Be1 F4 Sn1 [I4/mcm, tetragonal] | ML-r²SCAN | static dielectric constant 29.4
Cr1 La1 O4 Sr1 [I4mm, tetragonal] | ML-r2SCAN+U and HSE06 | static dielectric constant 21.5
Ge2 In1 S5 Y1 [Cmc21, orthorhombic] | ML-r2SCAN+rVV10 | static dielectric constant 21.2
Nb3TeRu [I4mm] | ML-r2SCAN+rVV10 | modulus of elasticity in shear 48.4 GPa
Cl2 Nb1 Se2 [P-1, triclinic] | ML-r2SCAN+rVV10 | effective mass (holes) 2.71 mₑ
In0.5Ga0.5Sb/InAs0.75P0.25 interface grown on InP(001) | ML-HSE06 + SOC (remark: this method failed a lab check) | VBO (In0.5Ga0.5Sb relative to InAs0.75P0.25) 1.02 eV
Be2 Cu3 O5 [Pmmm, orthorhombic] | ML-r2SCAN+U | average electron effective mass 2.49 mₑ
K6NaLi3Ag2O6 [R-3m] | ML-HSE06 with spin-orbit coupling where it matters, averaged at 300 K, over all directions | average hole effective mass (HSE06) 7.3 mₑ